Values estimated by a neural network for known or invented materials (not first-principles results).

GaSn2Sr [P21/m, monoclinic]
functional: ML-DFT-r2SCAN
colour CIELAB (L*): 78.7

amorphous Hf37Ta26Zr21B16 oxide
functional: ML-r2SCAN+rVV10
remark: a learned potential made the glass
mean coordination of the cations: 5.82